Rough figures, taken from calculations and perturbed at random

Formula & Case & Theory & Remark & Transition level (3+/4+) below E$_c$ [eV] \\
\hline
m-hafnia & complex of a barium-on-hafnium substitution and a nitrogen-on-oxygen substitution & approximate DFT-HSE06 & Ba_Hf–N_O(+4) may not be converged; the host may rearrange around Ba_Hf–N_O(+3); the host may rearrange around Ba_Hf–N_O(+4) & 5.48 \\